Estimated by a model fitted to DFT

α-Al2O3, interstitial Nb atoms in the +1 charge state; ML-estimated r2SCAN; migration barrier 3.03 eV
ZrO2, mobile interstitial Ni in charge state +2, tetragonal; surrogate r2SCAN; diffusion barrier 2.28 eV
HfO2, N interstitial, q = -3, monoclinic; ML-predicted HSE06; energy barrier for diffusion (excluding formation) 2.33 eV
Ga2O3, Y_int [+3], β-phase; surrogate r2SCAN; migration enthalpy 1.02 eV
TiO2, Re_int with charge +4, rutile; estimated r2SCAN; migration energy 2.02 eV
GeO2, interstitial Co atom, q = +2, rutile; ML-estimated HSE06; kinetic barrier to long-range diffusion 0.42 eV
4H-SiC, Bi_int with charge +3; ML-predicted r2SCAN; migration barrier 3.28 eV
C, Al(i) carrying total charge -1, diamond-cubic; estimated HSE06; migration barrier 3.5 eV
Sc2O3 [Ia-3], +4 state of Mo in interstitial configuration, bixbyite; ML-r2SCAN; migration enthalpy 2.16 eV
ZnTe [F-43m], vacancy-mediated Be diffusion, zinc-blende, on Zn's site, paired with a vacancy of Zn, charge -2; ML-r2SCAN; migration barrier 1.46 eV
wurtzite AlN, -2 state of Si(i); ML-HSE06; migration barrier 1.45 eV
orthorhombic Si2N2O, Cl_N–V_N pair [+3]; surrogate HSE06; migration energy 4.6 eV
CdTe, Mo on interstitial sites [+4], zinc-blende; ML-estimated r2SCAN; kinetic barrier to long-range diffusion 1.24 eV
zinc-blende AlAs, Nb_i, q = 0; ML-estimated HSE06; kinetic barrier to long-range diffusion 1.84 eV